- C12H14N2O4SeZn (space group P-1): ML-r2SCAN + spin-orbit coupling spin splitting of the conduction band 0.0 meV
- CsRb4KSb2 (space group P-6m2): ML-r2SCAN + spin-orbit coupling spin splitting of the conduction band 0.0 meV
- C6H14N4O6 (space group P21/c): ML-r2SCAN + spin-orbit coupling spin splitting of the conduction band 0.0 meV
- triclinic C₁₆H₁₄O₂S (space group P-1, triclinic): ML-r2SCAN + spin-orbit coupling spin splitting of the conduction band 0.0 meV